Machine-learning estimates, not calculations

| Crystal | Method | Work of separation [J/m²] |
|---|---|---|
| tetragonal Zr2Ni(211) grown on D022 NbGa3(101) | estimated r2SCAN+rVV10 | 3.62 |